Machine-learning estimates, not calculations

crystal & system & functional & remark & result \\
\hline
monoclinic ZrO2 & Zn substituting for Zr and the W-on-Zr substitution on neighbouring sites & surrogate HSE06 & shallow levels aren't counted & location of ε(+1/0) above the valence band edge 0.84 eV \\
m-HfO2 & first-neighbour pair formed by the Ta_Hf substitutional defect and the Cu_i defect & estimated HSE06 & shallow levels aren't counted & energy of the -1/-2 transition above the valence band top 5.43 eV \\